amorphous As0.51Te0.38In0.11 by ML-r²SCAN with HSE06's shift (remark: a learned potential made the glass; this method failed a lab check) → predicted Tauc gap 0.7 eV
amorphous Se0.56Si0.2Te0.2S0.04 by ML-r²SCAN with HSE06's shift (remark: a learned potential made the glass; this method failed a lab check) → predicted Tauc gap 1.3 eV
amorphous Sb0.32Se0.25Te0.24S0.19 by ML-r²SCAN with HSE06's shift (remark: a learned potential made the glass; this method failed a lab check) → predicted Tauc gap 1.0 eV
amorphous Ca50W23B18La9 oxide by ML-r²SCAN with HSE06's shift (remark: a learned potential made the glass; this method failed a lab check) → predicted Tauc gap 4.6 eV
amorphous Hf54Zr33Sr13 oxide by ML-r²SCAN with HSE06's shift (remark: a learned potential made the glass; this method failed a lab check) → predicted Tauc gap 5.3 eV
amorphous Cr80Al20 oxide by ML-r²SCAN with HSE06's shift (remark: a learned potential made the glass; this method failed a lab check) → predicted Tauc gap 3.8 eV
amorphous aluminum zirconium silicon oxynitride (Al0.52Zr0.25Si0.23O1.421N0.212) by ML-r²SCAN with HSE06's shift (remark: a learned potential made the glass; this method failed a lab check) → predicted Tauc gap 4.6 eV
amorphous As0.47Se0.33S0.2 by ML-r²SCAN with HSE06's shift (remark: a learned potential made the glass; this method failed a lab check) → predicted Tauc gap 1.6 eV
amorphous silicon-selenium (60 at.% Si and 40 at.% Se) by ML-r²SCAN with HSE06's shift (remark: a learned potential made the glass; this method failed a lab check) → predicted Tauc gap 1.7 eV
amorphous niobium tungsten boron oxynitride (Nb0.71W0.2B0.09O1.857N0.436) by ML-r²SCAN with HSE06's shift (remark: a learned potential made the glass; this method failed a lab check) → predicted Tauc gap 3.4 eV
amorphous La0.61Zn0.39O1.31 by ML-r²SCAN with HSE06's shift (remark: a learned potential made the glass; this method failed a lab check) → predicted Tauc gap 4.1 eV
amorphous Te87Al13 oxynitride with 20% N by ML-r²SCAN with HSE06's shift (remark: a learned potential made the glass; this method failed a lab check) → predicted Tauc gap 3.2 eV